# Properties predicted by machine learning (not simulated directly)

According to ML-r²SCAN, W2Ni3Si [R-3m, rhombohedral] has a modulus of rigidity (G) of 166 GPa.
According to ML-r²SCAN, crystalline WAlN2 on amorphous HfSiO4 (remark: a learned potential made the glass; this method failed a lab check) has a WF_eff of 4.30 eV.
At the ML-r²SCAN+rVV10 level, amorphous Zn38Si22W22B18 oxide (remark: a learned potential made the glass) shows a material density of 4.47 g/cm3.
At the ML-r²SCAN level, Cs5Fe6Sn2Se12 [R-3m, rhombohedral] shows a B0 of 24.1 GPa.
At the ML-r²SCAN on a learned potential's paths level, Zn vacancy (Vac_Zn) diffusion in ZnRuS4 [P2/c, monoclinic] (ion charge: 2, path: the easiest) shows a migration energy barrier of 1.31 eV.
At the ML-r²SCAN level, rhodium containing dissolved manganese at 900 kelvin shows a grain boundary segregation free energy of -0.12 eV.
At the ML-r²SCAN+rVV10 level, KCdBSe3 [Cc, monoclinic] shows an estimated Eg of 2.43 eV.
At the ML-r²SCAN+rVV10 with HSE06 band edges level, an In(001) contact to 1L MoSSe (S side down) (remark: this method failed a lab check) shows a ΦBn of 0.26 eV.